Surrogate-model predictions

orthorhombic Cu$_2$SnTe$_3$(010)/orthorhombic Si$_2$CN$_4$(100) stack by surrogate r2SCAN+rVV10 (remark: this method failed a lab check: work of separation) => work of separation 0.39 J/m²
C15 YPt$_2$(110)/rutile RuO$_2$(100) stack by surrogate r2SCAN+rVV10 => work of separation 3.04 J/m²
Im-3m Mo(111) on P63/mmc Ti3Al(10-10) by surrogate r2SCAN+rVV10 => work of separation 4.48 J/m²
Cmcm Hf3AlN(010) on P-3m1 Ta2C(01-11) by surrogate r2SCAN+rVV10 => work of separation 3.99 J/m²
cubic TiPtSn(110)/orthorhombic Rh$_2$S$_3$(010) stack by surrogate r2SCAN+rVV10 => work of separation 2.85 J/m²
orthorhombic Cs$_2$S$_3$(110)/tetragonal Bi$_2$O$_2$Se(112) stack by surrogate r2SCAN+rVV10 => work of separation 0.36 J/m²
orthorhombic Ir$_2$Si(100)/hexagonal ZnS(10$\bar{1}$0) stack by surrogate r2SCAN+rVV10 (remark: this method failed a lab check: work of separation) => work of separation 1.75 J/m²
Fm-3m Co2FeAl(100) on Pnnm NiSb2(010) by surrogate r2SCAN+rVV10 => work of separation 2.82 J/m²
monoclinic Ta$_2$O$_5$(100)/tetragonal ScPO$_4$(110) stack by surrogate r2SCAN+rVV10 => work of separation 1.07 J/m²
tetragonal Hf$_3$Si$_2$(100)/orthorhombic W$_2$C(101) stack by surrogate r2SCAN+rVV10 => work of separation 4.72 J/m²
tetragonal TaP(103)/rhombohedral HgIn(01$\bar{1}$2) stack by surrogate r2SCAN+rVV10 => work of separation 1.25 J/m²
F-43m BP(110) on R-3m RbNdSe2(10-14) by surrogate r2SCAN+rVV10 => work of separation 0.58 J/m²
hexagonal WN(10$\bar{1}$0)/tetragonal La$_2$O$_2$Te(102) stack by surrogate r2SCAN+rVV10 (remark: this method failed a lab check: work of separation) => work of separation 0.66 J/m²
Pnma PtSi(011) on Pc Ag2ZnSiO4(010) by surrogate r2SCAN+rVV10 (remark: this method failed a lab check: work of separation) => work of separation 2.41 J/m²
cubic V$_3$Ge(110)/hexagonal Yb$_3$Si$_5$(10$\bar{1}$1) stack by surrogate r2SCAN+rVV10 => work of separation 4.32 J/m²
β-Ta$_2$N(10$\bar{1}$0)/cubic ThN(100) stack by surrogate r2SCAN+rVV10 => work of separation 4.37 J/m²